Q: What does ML-r2SCAN give for Ga₄CoV in C2/m?
A: The reflectivity (633 nm) is 52.0 %.

Q: What does ML-r2SCAN give for HfNd₂O₅ in Pnma?
A: The average LO phonon energy is 65.5 meV.